Properties predicted by machine learning for possibly hypothetical materials (not simulated directly)

| formula | symmetry | case | functional | result |
|---|---|---|---|---|
| CsZnAsO4·H2O | Pna21, orthorhombic | - | ML-r2SCANh | static dielectric constant κ 6.30 |
| Ca2PbAs2 | P-3m1 | temperature: 300 | ML-r2SCAN+rVV10 | isotope-pure κph at T = 300 K, averaged over directions (BTE, r2SCAN) 1.49 W/(m K) |
| Na2ZnSnTeSe3 | Cm, monoclinic | - | ML-GW (G0W0 from HSE06) | predicted energy gap 2.28 eV |
| In3GaP4 | P-43m, cubic | (Ga_In + In_Ga) defect complex, charge: 0 | ML-r²SCAN | total energy change on exchanging the positions of two nearby atoms -0.13 eV |